Ga$_2$SiGeO$_7$ (Pnnm), (110) face; ML-r2SCAN; E$_{surf}$: 0.86 J m-2
Ba2AuAs3 (Fmmm); ML-r2SCAN+rVV10; shear modulus μ: 23.9 GPa
Ta2Ni3S8 (Pbam), Cu on Ni's site, in the growth that favours it most; ML-r2SCAN with HSE06 band edges (remark: further charges may be stable); defect formation energy at mid-gap: 0.51 eV
Sr$_3$SbN (Cc); ML-r2SCAN; estimated band gap: 1.20 eV
Fe$_{14}$Si$_3$Ir$_9$ (R$\bar{3}$m), (02$\bar{2}$1) face; ML-r2SCAN; E$_{surf}$: 2.39 J m-2
cubic NaCl(100)/rhombohedral RbYS$_2$(10$\bar{1}$1) heterointerface; ML-r2SCAN+rVV10 with HSE06 band edges; VBO (NaCl relative to RbYS$_2$): -2.16 eV
LuZn$_2$Zr$_2$F$_{15}$ (C222); ML-PBE0; estimated band gap: 8.82 eV
Nb(110) bonded to PbF$_2$(110); ML-r2SCAN+rVV10 (remark: this method failed a lab check); ideal work of separation: 1.54 J m-2